Estimates, from a fitted model

# ML-estimated highest optical mode frequency [cm⁻¹]; ML-estimated heat conductivity [W/(m K)]; ML-estimated Debye temperature Θ_D [K]; ML-estimated atomic volume [Å³]
Sc4TmB3O12: 1274, 5.3, 620, 10.7
cesium calcium fluoride (Cs2CaF4): 341, 1.1, 240, 22
CsBrF4: 547, 0.57, 140, 21
Al0.97Ga0.03H1.92 [Fm-3m]: 1889, 11, 450, 10.7
sodium vanadium oxide (Na3VO8): 928, 1.9, 390, 12.2
Sr2Fe0.32Ni0.68TeO6: 754, 2.8, 410, 12.4
zinc cadmium selenide (Zn0.63Cd0.37Se): 226, 3.2, 230, 25
K2S2Zn3: 297, 1.5, 270, 24
K2NaIn0.99Tm0.01F6: 534, 2.4, 340, 15.6
samarium ruthenium nickel oxide (Sm2RuNiO6) [#14]: 641, 2.9, 400, 11.7
Hf4BN3: 631, 31, 490, 12.0
potassium silver gold sulfide (KAg0.03Au0.97S5): 465, 1.1, 180, 25
rubidium zinc chloride (Rb3ZnCl5): 272, 0.80, 170, 31
Sr3MnC4N8: 1973, 2.9, 360, 14.3
lead gallium sulfide (Pb2Ga2S5) [#164]: 395, 1.1, 210, 24
Ba4NaB3O9: 1244, 1.3, 310, 14.7
SnH7I3NO5F: 3262, 0.8, 190, 15.0
CoBaAs: 255, 2.0, 250, 24
Sc3Te3N [#14]: 477, 2.2, 260, 24
BiAsSe4: 291, 0.75, 160, 27
Ca2ZnWO6 [P21/c]: 830, 2.5, 440, 11.7
TiCoAs: 328, 10, 480, 13.6
Br0.42Cl0.58F5: 975, 0.9, 180, 14.8
zinc manganese sulfide (Zn0.83Mn0.17S): 345, 4.9, 320, 20